{"formula": "Ag1 As2 Ba1 O10 W2", "sg": "I41/a", "xc": "ML-r²SCAN", "bulk modulus [GPa]": 67}
{"formula": "amorphous Al0.9Sr0.1O1.05N0.26 on an In2AsP substrate", "xc": "ML-r2SCAN with hybrid band edges", "remark": "a learned potential made the glass; this method failed a lab check", "electron barrier [eV]": 2.88}
{"formula": "Al15 Ir6 Mg1 Pt8", "sg": "P4/mmm", "xc": "ML-r²SCAN", "plasma frequency [eV]": 4.72}
{"formula": "Cd3 S1 Te2", "sg": "P3m1", "xc": "ML-r2SCAN+rVV10", "shear modulus [GPa]": 13.6}